# Approximate values from a learned model for possibly hypothetical materials (not simulated directly)

ML-DFT (r2SCAN) run on ordered FeSi0.5Sn1.5 [Cmmm] finished: spin polarisation at Fermi level = -10 %